Machine-learning estimates, not calculations

Crystal, Functional, Remark, Result
orthorhombic NiSi (011) with a γ-Ni (111) overlayer, surrogate r2SCAN+rVV10, -, work of separation (WoS) 3.67 J/m^2
Y (0001)/MnP-type NiGe (011), surrogate r2SCAN+rVV10, "this method has passed no lab check, and failed one on pairs that react", interfacial cleavage energy 3.25 J/m^2
TiN (001)/Ga-terminated 211 MAX-type Ti2GaC (0001), surrogate r2SCAN+rVV10, "this method has passed no lab check, and failed one on pairs that react", interfacial cleavage energy 1.45 J/m^2
full-Heusler Co2FeAl (110) with a cubic Ca (100) overlayer, surrogate r2SCAN+rVV10, -, work of separation (WoS) 2.42 J/m^2
trigonal La2O3 (0001) with a tetragonal BaCu2O2 (100) overlayer, surrogate r2SCAN+rVV10, -, work of separation (WoS) 0.84 J/m^2
tetragonal Hf3Si2 (110) with a tetragonal Mo5Si3 (101) overlayer, surrogate r2SCAN+rVV10, -, work of separation (WoS) 4.84 J/m^2
trigonal BaMg2Bi2 (10-11) with an orthorhombic CuSbS2 (001) overlayer, surrogate r2SCAN+rVV10, -, work of separation (WoS) 0.55 J/m^2
L12 ScRh3 (110) with a hexagonal NiAs (10-11) overlayer, surrogate r2SCAN+rVV10, -, work of separation (WoS) 3.54 J/m^2
tetragonal TiAl (101) with a tetragonal Mo5Si3 (110) overlayer, surrogate r2SCAN+rVV10, -, work of separation (WoS) 3.88 J/m^2
Fd-3m LaRh2(110) on I4/mmm TaNi2(112), surrogate r2SCAN+rVV10, -, work of separation (WoS) 4.35 J/m^2
TiAl3-type NbGa3 (001) with a hexagonal LiPd (0001) overlayer, surrogate r2SCAN+rVV10, -, work of separation (WoS) 2.98 J/m^2
P42/mnm Ti2N(210) on P63/mmc PtSb(10-10), surrogate r2SCAN+rVV10, -, work of separation (WoS) 3.19 J/m^2
monoclinic TaSb2 (001) with a tetragonal Pd4Se (001) overlayer, surrogate r2SCAN+rVV10, -, work of separation (WoS) 3.96 J/m^2
orthorhombic Sr2Nb2O7 (010) with a tetragonal ZnSnP2 (110) overlayer, surrogate r2SCAN+rVV10, -, work of separation (WoS) 0.81 J/m^2
R-3c Ni3C(01-12) on I-42d CuGaSe2(110), surrogate r2SCAN+rVV10, this method failed a lab check: work of separation, work of separation (WoS) 2.12 J/m^2
B2 TlCl (110) with a hexagonal CuScO2 (11-20) overlayer, surrogate r2SCAN+rVV10, -, work of separation (WoS) 0.97 J/m^2